Formula; Symmetry; Functional; Electrical resistivity at 300 K [μΩ-cm]
Ti2NbGe6; C222; ML-r²SCAN; 20.4